Estimates from a network trained on simulations for materials that may not exist.

tetragonal Cs2O4Sn in I4/mmm, oxygen vacancy hopping, ion charge: -2, path: the easiest by ML-HSE06 on a learned potential's paths -> Em 0.91 eV
hexagonal CsReS37W18Y in P63/mmc, sulfur vacancy hopping, ion charge: -2, path: the easiest by ML-HSE06 on a learned potential's paths -> Em 1.81 eV
Zr3NbSi2B6 in Pmma, B migration by the vacancy mechanism, path: the easiest by ML-r2SCAN on a learned potential's paths -> Em 1.53 eV
trigonal OV2 in P-3m1, oxygen hopping between interstitial positions, path: the easiest by ML-r2SCAN on a learned potential's paths -> Em 1.53 eV
hexagonal BaCoN3O3Sr2 in P63/m, strontium hopping between interstitial positions, ion charge: 2, path: the easiest by ML-HSE06 on a learned potential's paths -> Em 0.77 eV
tetragonal Co10Ge2Mg2PZn in I4/mmm, cobalt hopping between interstitial positions, path: the easiest by ML-r2SCAN on a learned potential's paths -> Em 0.62 eV
tetragonal cesium monouranate in I4/mmm, cesium hopping between interstitial positions, ion charge: 1, path: the easiest by ML-HSE06 on a learned potential's paths -> Em 0.16 eV
rhombohedral K3Mn2O8 in R-3m, oxygen vacancy hopping, path: the easiest by ML-r2SCAN on a learned potential's paths -> Em 0.67 eV
monoclinic Bi4Se7Sr in C2/c, strontium hopping between interstitial positions, ion charge: 2, path: the easiest by ML-HSE06 on a learned potential's paths -> Em 1.02 eV
cubic Al4PSb3 in P-43m, aluminum vacancy hopping, ion charge: 3, path: the easiest by ML-r2SCAN+rVV10 on a learned potential's paths -> Em 1.53 eV
tetragonal Ba6CdMg3Pd3Se7 in I4, magnesium hopping between interstitial positions, ion charge: 2, path: the easiest by ML-r2SCAN on a learned potential's paths -> Em 0.72 eV
alpha-wolfram, tungsten hopping between interstitial positions, path: the easiest by ML-r2SCAN on a learned potential's paths -> Em 0.18 eV
tetragonal barium cuprate in P4/mmm, barium vacancy hopping, ion charge: 2, path: the easiest by ML-HSE06 on a learned potential's paths -> Em 2.03 eV
MgO in P63mc, Mg migration by the interstitial mechanism, charge: 2, path: the easiest by ML-r2SCAN on a learned potential's paths -> Em 0.96 eV
cubic Ba2GeO6Ti in Fm-3m, barium hopping between interstitial positions, ion charge: 2, path: the easiest by ML-HSE06 on a learned potential's paths -> Em 0.54 eV
cubic cobalt metal in Fm-3m, cobalt vacancy hopping, path: the easiest by ML-r2SCAN on a learned potential's paths -> Em 1.10 eV